Estimates for ideal, clean interfaces

SrZrO3(110) (Pm-3m)/BaTiO3(100) (P4mm) junction; ML-r²SCAN+rVV10; ideal work of separation (W_sep) 1.57 J m-2
YPO4(110) (I4_1/amd)/BaHfN2(001) (P4/nmm) junction; ML-r²SCAN+rVV10; ideal work of separation (W_sep) 0.52 J m-2
Th(100) (Fm-3m)/KNbO3(100) (Amm2) junction; ML-r²SCAN+rVV10 (remark: this method failed a lab check: work of separation); ideal work of separation (W_sep) 0.66 J m-2
ScB2(0001) (P6/mmm)/InSe(0001) (R3m) junction; ML-r²SCAN+rVV10 (remark: this method failed a lab check: work of separation); ideal work of separation (W_sep) 1.94 J m-2
AlB2(10-11) (P6/mmm)/Co2Al9(011) (P2_1/c) junction; ML-r²SCAN+rVV10; ideal work of separation (W_sep) 2.64 J m-2
YCu5(10-10) (P6/mmm)/ZrB12(100) (Fm-3m) junction; ML-r²SCAN+rVV10; ideal work of separation (W_sep) 3.57 J m-2
CuAu(101) on YSi(010) (CrB structure); ML-r²SCAN+rVV10 (remark: this method has passed no lab check, and failed one on pairs that react); separation work 2.31 J m-2
Nb4O5(101) (P4_2/nmc)/Ta(100) (Im-3m) junction; ML-r²SCAN+rVV10; ideal work of separation (W_sep) 3.27 J m-2